Machine-learning estimates, not calculations

formula, symmetry, case, functional, remark, result
zinc-blende GaP, -, vacant Ga site paired with an interstitial vanadium atom, ML-estimated HSE, shallow levels aren't counted, charge-state transition level (0/1+) under the CBM 1.95 eV
4H-SiC, "P63mc, No. 186", Pt replacing C paired with S replacing C, ML-estimated HSE, shallow levels aren't counted, charge-state transition level (1+/2+) under the CBM 1.6 eV
wurtzite ZnO, "P63mc, No. 186", Li replacing Zn paired with an O interstitial, ML-estimated HSE, shallow levels aren't counted, charge-state transition level (1-/0) under the CBM 1.15 eV
monoclinic HfO2, P21/c, As on Hf's site next to interstitial F, ML-estimated HSE, shallow levels aren't counted, charge-state transition level (1+/2+) under the CBM 5.39 eV
zinc-blende ZnS, "F-43m, No. 216", Mg replacing Zn paired with Si replacing Zn, ML-HSE, shallow levels aren't counted, charge-state transition level (0/2+) under the CBM 0.96 eV
α-quartz SiO2, P3221, Zr on Si's site next to interstitial C, estimated HSE, shallow levels aren't counted, charge-state transition level (1+/2+) under the CBM 5.65 eV
Si2N2O, Cmc21, P on N's site next to interstitial Cr, surrogate HSE, shallow levels aren't counted, charge-state transition level (2-/1-) under the CBM 0.43 eV
molybdenite (MoS2), "P63/mmc, No. 194", interstitial H atom paired with an interstitial Ni atom, ML-estimated HSE, shallow levels aren't counted, charge-state transition level (1+/2+) under the CBM 1.36 eV